Surrogate-model predictions

| Formula | Theory | Remark | Ideal work of separation [J/m^2] |
|---|---|---|---|
| SiGe(110)/K₂SnCl₆(110) interface | surrogate r2SCAN+rVV10 | - | 0.69 |
| I4/mcm Zr2Ni(101) on I-42d CaGeN2(110) | surrogate r2SCAN+rVV10 | this method failed a lab check: work of separation | 2.93 |
| Pt₃Si(11-1)/Re(0001) interface | surrogate r2SCAN+rVV10 | - | 4.71 |
| Th(111)/PtTe₂(0001) interface | surrogate r2SCAN+rVV10 | - | 1.77 |
| Mo₂C(111) covered by K(110) | surrogate r2SCAN+rVV10 | this method has passed no lab check, and failed one on pairs that react | 1.02 |
| AlInAs₂(001) [zincblende (100)]/AlGaAs₂(001) [zincblende (100)] interface | surrogate r2SCAN+rVV10 | - | 1.1 |
| V₅Si₃(110)/BaS(100) interface | surrogate r2SCAN+rVV10 | this method failed a lab check: work of separation | 1.16 |
| Ta₄N₅(001)/HfRu(100) interface | surrogate r2SCAN+rVV10 | - | 4.08 |
| CuTe(001)/Ti₅Se₄(100) interface | surrogate r2SCAN+rVV10 | - | 0.32 |
| IrGe(011)/NaHF₂(11-20) interface | surrogate r2SCAN+rVV10 | this method failed a lab check: work of separation | 0.63 |
| TiSi₂(021) (Cmcm)/GaSb(110) interface | surrogate r2SCAN+rVV10 | this method failed a lab check: work of separation | 1.08 |
| MgB₂(10-11)/Zr₃Al₃C₅(0001) interface | surrogate r2SCAN+rVV10 | - | 2.24 |
| TiN(110) covered by Ca(001) | surrogate r2SCAN+rVV10 | this method has passed no lab check, and failed one on pairs that react | 2.52 |
| NaH(100)/LaNbO₄(110) interface | surrogate r2SCAN+rVV10 | - | 0.72 |
| LuMg(100)/trigonal Si₃N₄(10-10) interface | surrogate r2SCAN+rVV10 | this method failed a lab check: work of separation | 3.34 |
| LaZn(111)/Pd(100) interface | surrogate r2SCAN+rVV10 | - | 3.9 |